Estimates, from a fitted model

The room-temperature ML-estimated thermal conductivity for Pr0.98Ge0.405Sb0.405Te1.21 is approximately 1.50 W/(m K).
The accepted ML-estimated thermal conductivity of Al4SnS7 is 0.158 W/(m K).
Panel (b): FeBiPbS₃F, room-temperature ML-estimated thermal conductivity 0.481 W/m·K.
// Gd₂GeO₅: ML-estimated thermal conductivity is 0.0217 W/(cm K)
RT ML-estimated thermal conductivity of Ru₀.₈W₀.₂S₁.₉₇: 3.54 W m⁻¹ K⁻¹
The room-temperature ML-estimated thermal conductivity for PrAgS₂ is approximately 1.00 W/m·K.
Assume the ML-estimated thermal conductivity of Li2Mg3Si2 is 0.0253 W/(cm K).
The accepted ML-estimated thermal conductivity of FeGaIr is 6.3 W/(m K).